These calculated values have been blurred a little, so none is exact.

Question: For interstitial Sn diffusion in diamond-cubic Ge (doubly positive), what is the migration barrier (in all three dimensions) in approximate DFT-r2SCAN? Answer: 1.04 eV.
What does approximate DFT-r2SCAN give for the transition level above valence band (+2/+1) of N on O's site next to Sr on Hf's site in HfZrO4 (Pc, an ordered alloy)? 0.44 eV.
Based on approximate r²SCAN (VASP, unrelaxed, k points: 2, spin orbit: False), the segregation energy from the bulk for Sn replacing Ge in layer 1 at an amorphous Ni0.50(Si,Ge)0.50 contact to Si0.5Ge0.5 (sample 2, site 3, nearest neighbours: 1 Ni, 1 Ge, 2 Si) is estimated at -0.30 eV.
Approximate DFT-r2SCAN puts the conduction band offset (GaAs less Ge) for the interface of GaAs on Ge(110) at about 0.23 eV.
